{"compound": "Cs3TiI6", "space_group": "C2/c", "method": "ML-r2SCAN+U+rVV10", "estimated energy band gap [eV]": 1.53}
{"compound": "YW2Si2C", "space_group": "P4/mmm", "system": "neutral carbon-site vacancy (V_C), C-rich regime", "method": "ML-r²SCAN", "formation energy E_f [eV]": 0.50}
{"compound": "Cs2AuBi", "space_group": "Cmcm", "system": "(113) surface plane", "method": "ML-r2SCAN+rVV10", "surface energy per unit area [J/m2]": 0.30}
{"compound": "melt-quenched amorphous Si0.53Ca0.47OxNy (N/(N+O) = 0.19)", "method": "ML-r2SCAN with HSE06's shift", "remark": "a learned potential made the glass; this method failed a lab check", "estimated Tauc band gap [eV]": 5.38}
{"compound": "SrNi2RuGa4", "space_group": "R-3m", "method": "ML-r²SCAN", "estimated energy band gap [eV]": 0.00}
{"compound": "Al0.6875Ga0.3125As0.3125Sb0.6875/In0.0625Ga0.9375As0.1875Sb0.8125 heterostructure grown on InAs0.5P0.5(001)", "method": "ML-HSE06+SOC", "remark": "this method failed a lab check", "conduction band discontinuity ΔEc (positive if higher in In0.0625Ga0.9375As0.1875Sb0.8125) [eV]": -0.49}
{"compound": "cuspidine (Ca4Si2O7F2)", "system": "dysprosium at the calcium position (Dy_Ca), in the growth limit that most favours this defect", "method": "ML-r2SCAN with HSE06 band edges", "remark": "further charges may be stable", "E_form (EF at midgap) [eV]": -0.93}
{"compound": "dizirconium carbide", "space_group": "P4_2/mnm", "system": "(111) surface plane", "method": "ML-r²SCAN", "vacuum work function [eV]": 3.64}
{"compound": "amorphous SiO2/HfO2 gate stack with 75% Y–25% Mg oxide dipole layer", "method": "ML-r²SCAN", "remark": "a learned potential made the glass; this method failed a lab check; the HfO2 is largely crystalline", "shift in threshold voltage [V]": -0.390}
{"compound": "Al", "space_group": "P63/mmc", "system": "dilute Au solute", "method": "ML-r²SCAN", "E_sol relative to the pure solute element [eV]": -0.35}
{"compound": "Sr3Mg4V(SO4)8", "space_group": "C2/m", "system": "(42-3) surface plane", "method": "ML-r2SCAN+U", "surface energy per unit area [J/m2]": 0.53}
{"compound": "ScAl3N4(010) [wurtzite (11-20)]/Cu3VSe4(100) interface", "method": "ML-r2SCAN+rVV10", "remark": "this method failed a lab check", "ideal work of separation [J/m2]": 1.02}